Rough figures, taken from calculations and perturbed at random

* monoclinic HfO2, Y replacing a Hf atom next to the O vacancy: approximate HSE06 defect-pair binding energy for Y_Hf(-1) + v_O(+2) → Y_Hf–v_O(+1) 0.78 eV
* wurtzite GaN, nearest-neighbor pair of In in place of one Ga atom and substitutional Ca on the Ga sublattice: approximate HSE06 E_B (neutral) 0.07 eV